# Predictions of a model fitted to DFT for possibly hypothetical materials (not calculations)

ML-LDA run on In2 Ir1 Rh1 Ru2 (R3m) finished: shear modulus = 80 GPa
ML-r2SCAN run on Cr2 O4 Sc1 (P31) finished: shear modulus = 85 GPa
ML-r2SCAN run on La2ZrPt5 (I4/mmm) finished: shear modulus = 41.9 GPa
ML-r2SCAN run on Cr1 Ge3 Hf3 Si2 (I4/mmm) finished: shear modulus = 93 GPa